Formula & Space group & Case & Method & Remark & Result \\
\hline
NbAu₂/6H-SiC(0001) & - & - & ML-DFT (r2SCAN) & - & areal energy density of the interface 1.76 J/m2 \\
PdGa(111) on MgGeP₂(001), lattice match 2 & - & - & ML-r²SCAN+rVV10 & this method failed a lab check & work of interfacial separation 2.22 J/m2 \\
graphite contact to ML InSe & - & - & ML-r²SCAN+rVV10 & - & work of separation without relaxation 0.26 J/m2 \\
Co & I4/mmm, tetragonal & isolated Ta impurity & ML-DFT (r2SCAN) & - & solution energy relative to the elemental solute -0.29 eV \\
YB₂/InAlAs₂(001) & - & - & ML-DFT (r2SCAN) & - & areal energy density of the interface 0.28 J/m2 \\
Sc₂GeN & P6₃/mmc, hexagonal & (101̄1)-oriented surface & ML-DFT (r2SCAN) & - & vacuum work function 3.45 eV \\
YNbO₄(221̄) on CdTe(111)B & - & - & ML-r²SCAN+rVV10 & this method failed a lab check & work of interfacial separation 0.62 J/m2 \\
Mg(0001)/scheelite-structured PbWO₄(001) interface & - & - & ML-r²SCAN+rVV10 with HSE06 band edges & - & n-type SBH 0.72 eV \\
PN₂H & P2/c, monoclinic & - & ML-DFT (r2SCAN) & - & electron effective mass 0.99 mₑ \\
Zn₂O (zinc oxide) & Pn3̄m, cubic & O-site C & ML-hybrid DFT (HSE06) & further charges may be stable & (0/+) donor level above the valence band 0.38 eV \\
LuNbS₄ (lutetium niobium sulfide) & C2/c, monoclinic & Lu self-interstitial & ML-r²SCAN with HSE06 band edges & further charges may be stable & (0/+) donor level above the valence band 1.68 eV \\
LaNbO₄ (lanthanum niobium oxide) & C2/c, monoclinic & O-site Cl & ML-hybrid DFT (HSE06) & further charges may be stable & (0/+) donor level above the valence band 3.91 eV \\
Sr₅MoO₈ (strontium molybdenum oxide) & Pnnm, orthorhombic & - & ML-DFT (r2SCAN) & - & electronic dielectric constant 3.81 \\
Zn₂GeSiP₄ & I4̄, tetragonal & missing Si atom & ML-r²SCAN with HSE06 band edges & further charges may be stable & (0/+) donor level above the valence band 0.45 eV \\
SrSnF₆ (strontium tin fluoride) & R3̄, rhombohedral & Sn on the Sr site, defect formation energy minimized over growth conditions & ML-r²SCAN with HSE06 band edges & further charges may be stable & formation energy with the Fermi level at midgap -0.19 eV \\
AuZrF₇ (gold zirconium fluoride) & P2₁, monoclinic & - & ML-DFT (r2SCAN) & - & electronic dielectric constant 2.73 \\
amorphous Si48Ti11Te41 & - & - & ML-r²SCAN+rVV10 & a learned potential made the glass & energy of formation from the elements -0.06 eV/atom \\
BiCuO₂ (bismuth copper oxide) & P2₁/m, monoclinic & H interstitial defect, defect formation energy minimized over growth conditions & ML-r²SCAN+rVV10 with HSE06 band edges & further charges may be stable & formation energy with the Fermi level at midgap 0.92 eV \\
amorphous P59Ta41 oxide & - & - & ML-r²SCAN with HSE06's shift & a learned potential made the glass; this method failed a lab check & estimated optical gap E_opt from Tauc extrapolation 4.82 eV \\
Ca₉As₂PI₉ & P1̄, triclinic & temperature: 300 & ML-r²SCAN+rVV10 & - & average lattice thermal conductivity κ_L at 300 K without isotope scattering (Boltzmann transport equation, r2SCAN) 1.00 W m-1 K-1 \\
Au₂CSe & P1, triclinic & (100)-oriented surface & ML-r²SCAN+rVV10 & - & γ_surf 0.40 J/m2 \\
ZrSeS₂ & P2₁/m, monoclinic & - & ML-hybrid DFT (HSE06) & - & estimated energy gap 1.38 eV \\
LaTiCo & P4/nmm & - & ML-DFT (r2SCAN) & - & estimated energy gap 0.00 eV \\
a-SiO₂/a-HfO₂ (oxide layer: 75% Y + 25% Be) & - & - & ML-DFT (r2SCAN) & a learned potential made the glass; this method failed a lab check; the HfO2 is largely crystalline & ΔVt -0.304 V \\
NbCo₂Ga/InGaP₂(001) & - & - & ML-r²SCAN with HSE06 band edges & this method failed a lab check & n-type SBH 0.70 eV \\
BaSe₃(100)/Cu₂GeS₃(010) interface & - & - & ML-r²SCAN+rVV10 with HSE06 band edges & - & ΔE_v (BaSe₃ relative to Cu₂GeS₃) -0.60 eV \\
Pt₃Sn/diamond(001) & - & - & ML-r²SCAN with HSE06 band edges & this method failed a lab check & n-type SBH 4.48 eV \\
amorphous Sb18Te50Se32 & - & - & ML-r²SCAN+D3 & a learned potential made the glass & form. energy 0.01 eV/atom \\
BiHgI₃ (bismuth mercury iodide) & I4/mmm, tetragonal & neutral missing I atom, I-rich conditions & ML-r²SCAN+rVV10 & - & ΔE_f 1.73 eV \\
Zn₄BeS₅ (zinc beryllium sulfide) & I4̄m2, tetragonal & Be-site Li & ML-r²SCAN with HSE06 band edges & further charges may be stable & (-/0) acceptor level above the valence band 0.26 eV \\
melt-quenched amorphous GeSbTe (atomic ratio Ge:Sb:Te = 21:42:37) & - & - & ML-r²SCAN+rVV10 & a learned potential made the glass & energy of formation from the elements 0.08 eV/atom \\
Mg2Ta4Nb2ZnO18 & P212121 & - & ML-DFT (r2SCAN) & without LO-TO splitting & highest phonon wavenumber at q = 0 (without LO–TO splitting) 921 cm⁻¹ \\